{"compound": "amorphous V63Zr37 oxide", "method": "ML-r2SCAN+rVV10", "remark": "a learned potential made the glass", "density ρ [g/cm3]": 4.7}
{"compound": "amorphous Ni49P35Ta16", "method": "ML-r2SCAN meta-GGA", "remark": "a learned potential made the glass", "density ρ [g/cm3]": 9.0}
{"compound": "amorphous Si72B15Ba8Ge5 oxide", "method": "ML-r2SCAN+rVV10", "remark": "a learned potential made the glass", "density ρ [g/cm3]": 2.6}
{"compound": "a-Zr36Fe34Cu21Ta9", "method": "ML-r2SCAN meta-GGA", "remark": "a learned potential made the glass", "density ρ [g/cm3]": 8.3}